Estimates, from a fitted model

# ML-estimated band gap [eV]; ML-estimated melting temperature T_m [kelvin]
Sr₂V₄(SnO₆)₃: 2.6 1600
Ga₁.₈₈In₀.₁₂GeTe (#122): 0.9 890
CdS₀.₉Te₀.₁: 2.1 1500
Zn2MoSO7: 4.4 1100
Ba5Mo3F22: 2.4 1100
Cu₂ZnSn₀.₀₈Ge₀.₉₂S₄: 2.1 1300
Ba₆TiO₈: 3.7 1900
NaCs₅Br₂O₆F₄: 4.9 720
Ga0.93Hg0.07Sb0.9Te0.1: 0.65 900
LaSbO4: 4.0 2000
Cs₂AgBi₀.₈₂Sb₀.₁₈Cl₆: 2.7 800
BaGdZn₃GaO₇: 3.7 1900
Mg0.4Mn0.6GeN2: 2.7 1700
BeSnP₂: 1.6 1400
ZrHg₃O₂Cl₆: 3.3 700
Cs₂S₃F₁₄: 6.0 330
SnO7: 3.1 470
KSbTeAs₆: 1.1 760
Y₀.₅₉Gd₀.₄₁PO₄: 7.8 1800
Ru₀.₂₅Pd₀.₇₅Se₂: 0.53 1000
Hg₀.₉₄Zn₀.₀₆Se: 0.51 1000
Pr0.0912La0.0048Sc0.978Y0.926O3: 5.9 2400
Bi₂Te₂.₀₃Se₀.₉₇: 0.25 890
B₀.₆₂In₀.₃₈As: 1.1 1200
Hg₃AsSe₄Cl: 2.2 770
Cd₀.₈₅Mn₀.₁₅BiClO₂: 2.7 1100
BeSc2S4: 2.5 1800
Cu₂ZnSn₀.₂Si₀.₈S₄: 2.5 1300
Ga3Te5Ag: 1.2 1000
Na₂Bi₂S₅: 1.2 930
Se0.25S0.75: 2.3 390
CdGaAlTe₄: 2.0 1100